Estimates for ideal, clean interfaces

{"formula": "Pt2Si(112)/Nb3B4(001)", "xc": "surrogate r²SCAN+rVV10", "W_sep [J/m2]": 3.82}
{"formula": "I4/mcm Zr2Ni(110) on Cmcm TaB(001)", "xc": "surrogate r²SCAN+rVV10", "W_sep [J/m2]": 4.7}
{"formula": "MgAl2C2(10-11)/CaMoO4(101)", "xc": "surrogate r²SCAN+rVV10", "W_sep [J/m2]": 1.32}
{"formula": "C2/m TaTe2(20-1) on P-3m1 La2O2S(0001)", "xc": "surrogate r²SCAN+rVV10", "remark": "this method failed a lab check: work of separation", "W_sep [J/m2]": 0.43}
{"formula": "I41md TaAs(001) on P42/mnm SnO2(100)", "xc": "surrogate r²SCAN+rVV10", "remark": "this method failed a lab check: work of separation", "W_sep [J/m2]": 4.2}
{"formula": "Nb3Si2(110)/VP(10-10)", "xc": "surrogate r²SCAN+rVV10", "W_sep [J/m2]": 3.95}
{"formula": "Sr2B2O5(001)/ScNiBi(110)", "xc": "surrogate r²SCAN+rVV10", "W_sep [J/m2]": 0.97}
{"formula": "Y2BiO2(001)/CoSi2(111)", "xc": "surrogate r²SCAN+rVV10", "W_sep [J/m2]": 2.72}
{"formula": "MgTiO3(0001)–Nb(110) interface", "xc": "surrogate r²SCAN+rVV10", "remark": "this method failed a lab check: a work of adhesion's change between two substrates", "W_sep [J/m2]": 1.73}
{"formula": "RbLaSe2(11-20)/Sr3V2O8(01-12)", "xc": "surrogate r²SCAN+rVV10", "W_sep [J/m2]": 0.8}
{"formula": "Pnma Ca2Sn(001) on P-3m1 Sm2O2Se(01-11)", "xc": "surrogate r²SCAN+rVV10", "W_sep [J/m2]": 0.94}
{"formula": "AuZn(110)/Cr3C(011)", "xc": "surrogate r²SCAN+rVV10", "W_sep [J/m2]": 3.63}
{"formula": "LiBr(100)/IrP3(100)", "xc": "surrogate r²SCAN+rVV10", "W_sep [J/m2]": 0.3}
{"formula": "I41/amd YSi2(001) on Pm-3m Ti3AlC(100)", "xc": "surrogate r²SCAN+rVV10", "W_sep [J/m2]": 2.62}
{"formula": "SrHg(100)/ilmenite-type CaSnO3(0001)", "xc": "surrogate r²SCAN+rVV10", "remark": "this method failed a lab check: work of separation", "W_sep [J/m2]": 1.41}
{"formula": "K2Pt(111)/YNiBi(100)", "xc": "surrogate r²SCAN+rVV10", "W_sep [J/m2]": 1.05}